Predictions of a model fitted to DFT for possibly hypothetical materials

With ML-r2SCAN+rVV10, we obtain for P-1 Ca2V2O7(001) on Im-3m Fe(100) (remark: this method failed a lab check) a work of separation of 1.57 J/m².
With ML-r2SCAN+rVV10, we obtain for TaGe₂(0001) on HgCdO₂(100) (remark: this method failed a lab check) a work of separation of 2.16 J/m².
With ML-r2SCAN+rVV10, we obtain for SrCl₂(111) on Na₃As(10-10) (remark: this method failed a lab check) a work of separation of 0.24 J/m².
Calculations on Lu₂O₃(110) on BaSiO₃(001) with ML-r2SCAN+rVV10 (remark: this method failed a lab check) yield a work of separation of 1.33 J/m².
With ML-r2SCAN+rVV10, we obtain for I4/mcm W2B(101) on Immm LiC(101), fit 3 (remark: this method failed a lab check) a work of separation of 2.17 J/m².
Calculations on Pm-3m SrTl(111) on P-6m2 WC(10-10), fit 2 with ML-r2SCAN+rVV10 (remark: this method failed a lab check) yield a work of separation of 2.19 J/m².
With ML-r2SCAN+rVV10, we obtain for Ir₂P(111) on CsBr(110) (remark: this method failed a lab check) a work of separation of 0.57 J/m².
Calculations on InGaO₃(0001) on AlSb(110) with ML-r2SCAN+rVV10 (remark: this method failed a lab check) yield a work of separation of 1.39 J/m².
With ML-r2SCAN+rVV10, we obtain for Na₂HgO₂(001) on Ca₂PI(10-11) (remark: this method failed a lab check) a work of separation of 0.41 J/m².
With ML-r2SCAN+rVV10, we obtain for Ru(10-10) on Cu₃In(100) (Pmmn), coincidence cell 3 (remark: this method failed a lab check) a work of separation of 3.86 J/m².
With ML-r2SCAN+rVV10, we obtain for Pd₇Se₂(001) on CsCl(110) (remark: this method failed a lab check) a work of separation of 0.70 J/m².
Calculations on hexagonal C(0001) on rhombohedral MoS₂(0001) with ML-r2SCAN+rVV10 (remark: this method failed a lab check) yield a work of separation of 0.33 J/m².
Calculations on F-43m ZnSe(100) on Fm-3m RbH(100) with ML-r2SCAN+rVV10 (remark: this method failed a lab check) yield a work of separation of 0.86 J/m².
Calculations on F-43m ZnS(110) on F-43m ZnTe(100) with ML-r2SCAN+rVV10 (remark: this method failed a lab check) yield a work of separation of 0.34 J/m².
Calculations on ThOS(001) on Zr₃GeO₈(101) with ML-r2SCAN+rVV10 (remark: this method failed a lab check) yield a work of separation of 1.00 J/m².
With ML-r2SCAN+rVV10, we obtain for Ni₃S₂(10-11) on Bi₂MoO₆(100) (remark: this method failed a lab check) a work of separation of 0.77 J/m².
With ML-r2SCAN+rVV10, we obtain for SrPd₅(0001) on VP(10-10) (remark: this method failed a lab check) a work of separation of 3.36 J/m².
Calculations on Cmcm YGe(001) on Pnma YCrO3(001) with ML-r2SCAN+rVV10 (remark: this method failed a lab check) yield a work of separation of 1.93 J/m².
Calculations on Pm-3m BaSnO3(110) on I41/a CaMoO4(001) with ML-r2SCAN+rVV10 (remark: this method failed a lab check) yield a work of separation of 1.23 J/m².
Calculations on Cmcm Sr2Ta2O7(010) on P-4m2 InGaP2(112) [zincblende (110)] with ML-r2SCAN+rVV10 (remark: this method failed a lab check) yield a work of separation of 0.83 J/m².
Calculations on Pm-3m ScAl3(100) on P-43m Cu3VS4(100), fit 2 with ML-r2SCAN+rVV10 (remark: this method failed a lab check) yield a work of separation of 1.38 J/m².
With ML-r2SCAN+rVV10, we obtain for ZrSe₂(0001) on LaRhO₃(100) (remark: this method failed a lab check) a work of separation of 0.67 J/m².
With ML-r2SCAN+rVV10, we obtain for Pm-3m SrTiO3(100) on I4mm BaSrTi2O6(110) [perovskite (100)] (remark: this method failed a lab check) a work of separation of 2.92 J/m².
Calculations on I4/mmm MoSi2(001) on F-43m BeTe(111)B with ML-r2SCAN+rVV10 (remark: this method failed a lab check) yield a work of separation of 1.31 J/m².